Within ML-r²SCAN, La5Pd2Al3 (Cmcm, orthorhombic) is found to have an ω_p of 1.9 eV.
Within ML-r²SCAN, MgCu5Au6 (Immm, orthorhombic) is found to have an ω_p of 7.7 eV.